# Machine-learning estimates for materials that may not exist

Crystal & Symmetry & System & Theory & Remark & Result \\
\hline
La$_{0.6}$Zn$_{0.4}$O$_{1.3}$/1L-WS$_{2}$ insulator-semiconductor interface & - & - & ML-r2SCAN with hybrid band edges & a learned potential made the glass; this method failed a lab check & electron barrier 2.65 eV \\
amorphous tin aluminum indium oxide (Sn$_{0.58}$Al$_{0.24}$In$_{0.18}$O$_{1.79}$) & - & - & ML-r2SCAN+rVV10 & a learned potential made the glass & density 6.05 g/cm³ \\
RbAlP$_{2}$Se$_{7}$ & No. 5 & - & ML-DFT-HSE06 & - & estimated band gap 2.37 eV \\
amorphous Al$_{27.5}$B$_{12}$Si$_{4.9}$O$_{28.9}$N$_{26.7}$ & - & - & ML-r2SCAN with HSE06's shift & a learned potential made the glass; this method failed a lab check & estimated Tauc gap 4.87 eV \\
SrBi$_{2}$O$_{4}$ & No. 15 & - & ML-r2SCAN+U & - & mean electron mass 1.02 m_e \\
Ti$_{5}$NiSe$_{4}$S$_{2}$ & No. 31 & - & ML-r2SCAN+rVV10 & - & plasma frequency 1.09 eV \\
TiN(001) on YAlO3(100) (orthorhombic perovskite structure) & - & - & ML-r2SCAN+rVV10 & this method failed a lab check & work of separation 1.34 J/m² \\
amorphous W80B4P16 & - & - & ML-DFT-r2SCAN & a learned potential made the glass & formation energy 0.21 eV/atom \\
Bi & No. 166 & dilute Ca solute & ML-r2SCAN+rVV10 & - & heat of solution from its element -0.98 eV \\
Y3Au4Mg2 & C2/m & - & ML-DFT-r2SCAN & - & energy of formation -0.80 eV/atom \\
Li$_{3}$VIn$_{2}$Cu$_{3}$F$_{14}$ & No. 81 & - & ML-r2SCAN+U+rVV10 & without LO-TO splitting & top optical phonon 547 cm-1 \\
amorphous Sb38Te62 & - & - & ML-r2SCAN+rVV10 & a learned potential made the glass & Young's modulus 20.5 GPa \\
Sr$_{4}$Sb$_{2}$O(105) surface & No. 139 & from the bulk band edges & ML-DFT-HSE06 & - & ionization energy 2.64 eV \\
CsAgZnCl$_{4}$ & No. 11 & - & ML-DFT-HSE06 & - & electronic permittivity 2.89 \\
ScBiSe & P4/nmm & - & ML-DFT-r2SCAN & - & bulk modulus 68 GPa \\
amorphous Si$_{18.6}$Sc$_{16.7}$Ti$_{1.9}$O$_{56.5}$N$_{6.3}$ & - & - & ML-DFT-HSE06 & a learned potential made the glass & estimated gap with tail states 4.26 eV \\
Imma Ca3GeO(001) on P63/mmc MoSe2(0001) & - & - & ML-r2SCAN+rVV10 with HSE06 band edges & - & valence offset (film less substrate) 1.32 eV \\
Cu(100)/1L-BiOBr contact & - & - & ML-r2SCAN+rVV10 with HSE06 band edges & this method failed a lab check & electron barrier -0.51 eV \\
InGaSb$_{2}$(100) [zincblende (110)]/SnO$_{2}$(100) heterostructure, coincidence cell 2 & - & - & ML-r2SCAN+rVV10 with HSE06 band edges & - & valence offset (film less substrate) 3.38 eV \\
amorphous silicon aluminum yttrium oxide (Si$_{0.61}$Al$_{0.33}$Y$_{0.06}$O$_{1.805}$) & - & - & ML-DFT-r2SCAN & a learned potential made the glass & formation energy -3.02 eV/atom \\
monolayer PtS2 on ZrN(100) & - & - & ML-r2SCAN+rVV10 with HSE06 band edges & this method failed a lab check & electron barrier 0.90 eV \\
Tl$_{2}$FeTe$_{2}$ & No. 72 & - & ML-r2SCAN+rVV10 & - & estimated band gap 0.42 eV \\
amorphous S-Ga-Ge-Sb (25 at.% Ga, 19 at.% Ge and 16 at.% Sb, balance S) & - & - & ML-r2SCAN+D3 & a learned potential made the glass & estimated gap without tail states 1.53 eV \\
amorphous aluminum tantalum silicon oxide (Al$_{0.62}$Ta$_{0.24}$Si$_{0.14}$O$_{1.81}$) & - & - & ML-r2SCAN+rVV10 & a learned potential made the glass & Young's modulus 119 GPa \\